{"compound": "CoTiO3", "space_group": "P63/mmc", "method": "ML-r²SCAN+U", "lead of parallel spins over the best other order [meV per magnetic atom]": -22}